# Predictions of a model fitted to DFT for materials that may not exist

When CuSnPt4W10 [I4/mcm, #140] is calculated with ML-DFT-HSE06, the predicted band gap Eg is 0.0 eV.
When Mg8B2Se11 [R-3m, #166] is calculated with ML-GW (G0W0@r2SCAN), the predicted band gap Eg is 2.9 eV.
When AgAlGeTe4 [I-4] is calculated with ML-HSE06+D3, the predicted band gap Eg is 1.2 eV.
When AlTi(BO3)2 [P2/c] is calculated with ML-DFT-HSE06, the predicted band gap Eg is 2.9 eV.
When MnPtAsO6 [C2/c, #15] is calculated with ML-DFT-HSE06, the predicted band gap Eg is 1.3 eV.
When Rb2RuTe2 [Immm, #71] is calculated with ML-DD-RSH-CAM with spin-orbit coupling, the predicted band gap Eg is 1.8 eV.
When C17H17BrO5 [P21, #4] is calculated with ML-G0W0 with spin-orbit coupling, the predicted band gap Eg is 5.7 eV.
We ran ML-DFT-HSE06 on Ti4Tl3As3O17 [P1] and found that its predicted band gap Eg is 3.8 eV.
When CsRbSn2Bi2 [P3m1] is calculated with ML-DFT-HSE06, the predicted band gap Eg is 0.3 eV.
When Tl2SeO3 [P-3, #147] is calculated with ML-GW (G0W0@HSE06), the predicted band gap Eg is 4.2 eV.
When ScRhW3O12 [P1, #1] is calculated with ML-DFT-HSE06, the predicted band gap Eg is 3.1 eV.
When Sn3Nb5O15 [Cm, #8] is calculated with ML-DFT-HSE06, the predicted band gap Eg is 0.1 eV.
We ran ML-DD-r2SCANH with spin-orbit coupling on BaSrCu2S3 [P212121, #19] and found that its predicted band gap Eg is 2.5 eV.
We ran ML-DFT-HSE06 on Li2Ni7Sn2O12 [Pbam] and found that its predicted band gap Eg is 3.7 eV.
We ran ML-DD-r2SCANH with spin-orbit coupling on Ca3Ti2RuF18 [P-1] and found that its predicted band gap Eg is 5.4 eV.
When B3GaO6 [Ia-3] is calculated with ML-G0W0 with spin-orbit coupling, the predicted band gap Eg is 7.5 eV.
We ran ML-DFT-HSE06 on NiOs2O6 [P42/mnm, #136] and found that its predicted band gap Eg is 1.3 eV.
When CsTi2As2O [Pmmn] is calculated with ML-DFT-HSE06, the predicted band gap Eg is 0.0 eV.
When NaIn(BF4)2 [P-3, #147] is calculated with ML-DFT-HSE06, the predicted band gap Eg is 6.1 eV.
We ran ML-DFT-HSE06 on CaGe2B6 [R3m] and found that its predicted band gap Eg is 2.4 eV.
When Be3Al2B3P3O18 [P-62c, #190] is calculated with ML-DFT-HSE06, the predicted band gap Eg is 7.8 eV.
When Cd2BeSe2Br2 [P-4m2, #115] is calculated with ML-DFT-HSE06, the predicted band gap Eg is 2.8 eV.
When CuNiAlF6 [P-31c, #163] is calculated with ML-DFT-HSE06, the predicted band gap Eg is 3.1 eV.
We ran ML-DFT-HSE06 on CeAt3H2Cl9F [P-3m1, #164] and found that its predicted band gap Eg is 2.3 eV.
We ran ML-G0W0 with spin-orbit coupling on Y2Cd3Te2Se4 [P3, #143] and found that its predicted band gap Eg is 2.1 eV.
We ran ML-DFT-HSE06 on LaAg2ZnF8 [P-1, #2] and found that its predicted band gap Eg is 0.1 eV.
We ran ML-DFT-HSE06 on BaAg2Se2 [Pnma] and found that its predicted band gap Eg is 1.4 eV.
We ran ML-DFT-HSE06 on Li2Al2Ga4Ag2O11 [P-1] and found that its predicted band gap Eg is 3.2 eV.
We ran ML-GW (G0W0@r2SCAN) on CuAu2O4 [I41/a] and found that its predicted band gap Eg is 1.7 eV.
When Cu3Co3Se8 [R-3m, #166] is calculated with ML-DFT-HSE06, the predicted band gap Eg is 0.0 eV.
When K3Al27Zn6Mo6W2 [R-3] is calculated with ML-DFT-HSE06, the predicted band gap Eg is 0.0 eV.
We ran ML-DFT-HSE06 on C12H10Br3NO3S [P21/m] and found that its predicted band gap Eg is 4.3 eV.